{"compound": "P63/mmc MoSe2(0001) on R-3m NaRhO2(0001)", "method": "ML-r2SCAN+rVV10 with HSE06 band edges", "barrier height for holes going from the film to the substrate [eV]": 0.00}
{"compound": "SZn", "space_group": "F4̄3m, No. 216", "system": "Eu replacing Zn, in the growth that favours it most", "method": "ML-r2SCAN with HSE06 band edges", "remark": "further charges may be stable", "formation energy ΔE_f with the Fermi level at the center of the bandgap [eV]": 1.91}
{"compound": "YB2 on GaSb(110)", "method": "ML-r2SCAN meta-GGA", "interfacial energy per unit area (γ_int) [J m-2]": 0.61}
{"compound": "AlBa₆Fe₉Rh₂Te", "space_group": "P3̄1m, No. 162", "method": "ML-r2SCAN meta-GGA", "plasma frequency ω_p [eV]": 1.61}
{"compound": "amorphous Al63Sr24Si13 oxide", "method": "ML-r2SCAN meta-GGA", "remark": "a learned potential made the glass", "predicted E_gap (incl. tail states) [eV]": 4.09}
{"compound": "Bi₂CaO₆Si", "space_group": "Pnma, No. 62", "system": "(0 0 1) slab, from the bulk band edges", "method": "ML-r2SCAN meta-GGA", "ionization potential [eV]": 5.25}
{"compound": "Al₁₁Y", "space_group": "I4₁/amd, No. 141", "system": "(1 0 0) slab", "method": "ML-r2SCAN+rVV10", "vacuum work function [eV]": 4.10}
{"compound": "Bi₂K₂O₆Pb", "space_group": "C2/m, No. 12", "method": "ML-r2SCAN and HSE06", "ε(0)": 17.7}
{"compound": "La₄Mn₂O₁₂ThZn", "space_group": "P1̄, No. 2", "method": "ML-r2SCAN+U", "bulk modulus B_0 [GPa]": 149}
{"compound": "ScPd₃/Si(100) metal-semiconductor junction", "method": "ML-r2SCAN meta-GGA", "interfacial energy per unit area (γ_int) [J m-2]": 0.07}
{"compound": "monoclinic ZnV₂O₆(101̄)/rock-salt MgO(100) interface", "method": "ML-r2SCAN+rVV10", "remark": "this method failed a lab check", "interface separation energy [J m-2]": 0.80}
{"compound": "Cr₃NiP₄", "space_group": "Pm, No. 6", "method": "ML-r2SCAN meta-GGA", "average linear thermal expansivity at T = 300 K [10⁻⁶/K]": 11.9}
{"compound": "amorphous Si57Y43 oxide", "method": "ML-r2SCAN meta-GGA", "remark": "a learned potential made the glass", "energy of formation per atom [eV/atom]": -3.30}
{"compound": "BrCSc₂", "space_group": "P6₃/mmc, No. 194", "method": "ML-r2SCAN+D4", "bulk modulus B_0 [GPa]": 93}
{"compound": "AuPSi", "space_group": "R3m, No. 160", "system": "Zn interstitial defect", "method": "an ML model of the study of a defect (r2SCAN, against HSE06's band edges)", "remark": "further charges may be stable", "E_form (mid-gap Fermi level, growth conditions favoring the defect) [eV]": 2.21}
{"compound": "Fe₅GaZn₆", "space_group": "Cmmm, No. 65", "method": "ML-r2SCAN meta-GGA", "plasma frequency ω_p [eV]": 4.71}
{"compound": "melt-quenched amorphous Si₀.₅₅Y₀.₃₆Ca₀.₀₉O₀.₆₃N₀.₇₄", "method": "ML-r2SCAN with HSE06's shift", "remark": "a learned potential made the glass; this method failed a lab check", "predicted optical band gap E_g from the Tauc plot [eV]": 4.25}
{"compound": "interface between Sb₃Pt and a-ZrO₂", "method": "ML-r2SCAN meta-GGA", "remark": "a learned potential made the glass; this method failed a lab check", "effective work function [eV]": 4.70}
{"compound": "rock-salt ThP(100)/chalcopyrite AgAlTe₂(101) interface", "method": "ML-r2SCAN+rVV10", "remark": "this method failed a lab check", "interface separation energy [J m-2]": 0.89}
{"compound": "MoO₄Sr", "space_group": "I4₁/a, No. 88", "system": "Mo interstitial, in the growth that favours it most", "method": "ML-r2SCAN with HSE06 band edges", "remark": "further charges may be stable", "formation energy ΔE_f with the Fermi level at the center of the bandgap [eV]": 1.24}
{"compound": "CaIn₂O₄", "space_group": "Fd3̄m, No. 227", "system": "Fe replacing In", "method": "ML-HSE06 hybrid DFT", "remark": "further charges may be stable", "transition level ε(-/0) measured from the VBM [eV]": 3.19}
{"compound": "Pb(111)/diamond-structured C(110)", "method": "ML-r2SCAN+rVV10 with HSE06 band edges", "Schottky barrier height for electrons [eV]": 4.11}
{"compound": "TiTe₂ contact to single-layer ZrS₃", "method": "ML-r2SCAN+rVV10", "work of adhesion W_adh for rigid separation [J m-2]": 0.28}
{"compound": "AlGaSe₅Sr₂", "space_group": "Cmc2₁, No. 36", "system": "La replacing Sr", "method": "ML-HSE06 hybrid DFT", "remark": "further charges may be stable", "transition level ε(0/+) measured from the VBM [eV]": 2.29}
{"compound": "Al₃C₈Nb₁₂", "space_group": "P6₃/mcm, No. 193", "method": "ML-r2SCAN meta-GGA", "bulk modulus B_0 [GPa]": 220}
{"compound": "In0.75Ga0.25As/Al0.4375Ga0.5625Sb on AlAs(001)", "method": "ML-HSE06+SOC", "remark": "this method failed a lab check", "barrier height for electrons going from the first layer to the second layer [eV]": 0.63}
{"compound": "Fddd TiSi2(010) on Fm-3m Pd(100), fit 4", "method": "ML-r2SCAN+rVV10", "remark": "this method failed a lab check", "interface separation energy [J m-2]": 4.72}
{"compound": "H₆LiSbTl", "space_group": "Cmmm, No. 65", "method": "ML-HSE06 hybrid DFT", "predicted bandgap [eV]": 1.21}
{"compound": "Ca₂Mg(PC₄)₂·2H₂O", "space_group": "P1̄, No. 2", "method": "ML-r2SCAN meta-GGA", "ε_∞": 4.18}
{"compound": "MgRe", "space_group": "C2/m, No. 12", "method": "ML-r2SCAN meta-GGA", "average linear thermal expansivity at T = 300 K [10⁻⁶/K]": 10.0}
{"compound": "BaO₁₀Sr₃Te₂", "space_group": "P2₁, No. 4", "method": "ML-r2SCAN meta-GGA", "electron band mass [mₑ]": 0.57}
{"compound": "Ba₂GaInO₅", "space_group": "Imma, No. 74", "system": "(1 2 1) slab", "method": "ML-r2SCAN meta-GGA", "surface energy [J m-2]": 1.15}